Surrogate-model predictions

ML-r2SCAN+rVV10 run on film of K2S (111) [Fm-3m] on ZrO2 (100) [P42/nmc] finished: ideal work of separation = 0.47 J m-2
ML-r2SCAN+rVV10 run on film of Nb2C (100) [Pnma] on ScAlN2 (100) [Pmc21] [wurtzite (11-20)] (remark: this method failed a lab check: work of separation) finished: ideal work of separation = 2.5 J m-2